Compound; Symmetry; System; Theory; Remark; (+/0) thermodynamic transition level above the valence band edge [eV]
ordered Mg₀.₅Cd₀.₅SiP₂; #82; indium replacing cadmium; ML-DD-RSH-CAM; further charges may be stable; 2.23
CsSiSe₃; #2; fluorine replacing selenium; ML-r2SCAN+rVV10 with HSE06 band edges; further charges may be stable; 1.41
MgSe2O5; Pbcn; Fe on Mg's site; ML-HSE06; further charges may be stable; 1.68
La₁₀Se₁₉; #86; bromine replacing selenium; ML-HSE06; further charges may be stable; 1.02
CaMg2As2; P-3m1; Te on As's site; ML-r2SCAN+rVV10 with HSE06 band edges; further charges may be stable; 1.91
MgGa₂S₄; #62; copper replacing magnesium; ML-HSE06; further charges may be stable; 0.19
Cd₄BeSe₅; #82; scandium replacing cadmium; ML-DD-RSH-CAM; further charges may be stable; 2.35
TlPaVO₅; #15; lead replacing thallium; ML-r2SCAN with HSE06 band edges; further charges may be stable; 1.59
Na₂O; #225; vanadium replacing sodium; ML-HSE06; further charges may be stable; 3.54
Ca₂Ta₂O₇; #12; vanadium replacing calcium; ML-r2SCAN with HSE06 band edges; further charges may be stable; 4.04
CsSnSe₃; #2; antimony replacing selenium; ML-HSE06; further charges may be stable; 1.12
Ca₃Y₂Sb₄; #42; antimony antisite on the yttrium site; ML-r2SCAN+rVV10 with HSE06 band edges; further charges may be stable; 0.10
CaZn₃O₄; #8; holmium replacing calcium; ML-HSE06; "further charges may be stable; 4f levels left out"; 3.01
Ra2GdTaO6; Fm-3m; interstitial O; ML-r2SCAN with HSE06 band edges; further charges may be stable; 0.76
ordered Mo₀.₅W₀.₅SeS; #140; molybdenum self-interstitial; ML-r2SCAN+rVV10 with HSE06 band edges; further charges may be stable; 1.01
Ti₃N₄; #62; sulfur replacing nitrogen; ML-HSE06; further charges may be stable; 1.73
CeNBr; #146; nitrogen antisite on the bromine site; ML-HSE06; further charges may be stable; 1.15
BaGeF₆; #166; fluorine self-interstitial; ML-HSE06; further charges may be stable; 1.06
Cs₅InTe₄; #121; missing tellurium atom; ML-r2SCAN+rVV10 with HSE06 band edges; further charges may be stable; 1.11
ordered Mg₀.₄Cd₀.₆Te₀.₂S₀.₈; #119; calcium replacing magnesium; ML-r2SCAN+rVV10 with HSE06 band edges; further charges may be stable; 0.01
CdSnF₆; #148; sulfur replacing fluorine; ML-HSE06; further charges may be stable; 3.22
ordered Hf₀.₇₅Zr₀.₂₅O₂; #1; missing oxygen atom; ML-r2SCAN with HSE06 band edges; further charges may be stable; 4.04
Ag₂RuO₃; #19; silver self-interstitial; ML-r2SCAN with HSE06 band edges; further charges may be stable; 1.42
WO(P2O7); C2/m; Cl on O's site; ML-r2SCAN+rVV10 with HSE06 band edges; further charges may be stable; 2.54